Surrogate-model predictions

ML-HSE06 predicts that a complex of substitutional Ga on the Sn sublattice and Si substituting for Sn in rutile SnO2 (remark: shallow levels aren't counted) has a charge transition level (0/-1) below the conduction band minimum of 1.69 eV.
ML-estimated HSE06 predicts that a single Al atom replacing Ca and one O atom in place of a host F atom side by side in CaF2 (space group Fm-3m) (remark: shallow levels aren't counted) has a 0/-2 thermodynamic level below the CBM of 0.27 eV.
ML-estimated HSE06 predicts that a Sn_Ga substitution next to an extra, interstitial sodium atom in β-Ga2O3 (remark: shallow levels aren't counted) has a transition level below conduction band (+2/0) of 0.05 eV.
ML-estimated HSE06 predicts that Ti on the Zr sublattice in the first coordination shell of W at a site normally held by Zr in Hf0.5Zr0.5O2 in hafnia's polar orthorhombic form, with Hf and Zr in alternate (001) planes (remark: shallow levels aren't counted) has a ε(+1/0) measured down from the conduction band edge of 2.03 eV.
ML-predicted HSE06 predicts that a single O interstitial and a single Cl atom replacing Si on neighbouring sites in 4H-SiC (remark: shallow levels aren't counted) has a transition level below conduction band (0/-1) of 0.42 eV.
estimated HSE06 gives K substituting for W paired with Ti replacing a W atom in 2H-WS2 (space group P63/mmc) (remark: shallow levels aren't counted) a ε(0/-1) measured down from the conduction band edge of 1.22 eV.
estimated HSE06 gives Cd on Si's site next to interstitial F in ZrSiO4 (space group I41/amd) (remark: shallow levels aren't counted) a ε(+1/0) measured down from the conduction band edge of 5.85 eV.
surrogate HSE06 gives the first-neighbour pair formed by N substituting for S and a single La atom replacing Mo in 2H-MoS2 (remark: shallow levels aren't counted) a distance of the -1/-2 level below the conduction band of 0.51 eV.
ML-estimated HSE06 gives the 1NN complex of substitutional Sn on the Zn site with one Ti atom in place of a host Zn atom in wurtzite ZnO (space group P63mc) (remark: shallow levels aren't counted) a CBM-referenced depth of ε(+2/+1) of 0.11 eV.
ML-predicted HSE06 predicts that a single Zr atom replacing Be immediately neighbouring Ta at a site normally held by Be in wurtzite BeO (remark: shallow levels aren't counted) has a depth of the +3/+2 level below the CBM of 4.89 eV.
estimated HSE06 predicts that an extra Li atom between lattice sites and P substituting for Ge side by side in alpha-quartz GeO2 (space group P3121) (remark: shallow levels aren't counted) has a depth of the +2/0 level below the CBM of 1.66 eV.
ML-estimated HSE06 gives the nearest-neighbour configuration of Ga on the N sublattice and substitutional Sr on the Al site in wurtzite AlN (remark: shallow levels aren't counted) a E_C − ε(-2/-3) of 0.49 eV.
ML-estimated HSE06 gives the O_N-Ga_i complex in wurtzite GaN (space group P63mc) (remark: shallow levels aren't counted) a +2/+1 thermodynamic level below the CBM of 0.7 eV.
surrogate HSE06 gives a Ga atom at an interstitial site next to interstitial Li in zinc-blende GaAs (remark: shallow levels aren't counted) a transition level below conduction band (+2/0) of 0.16 eV.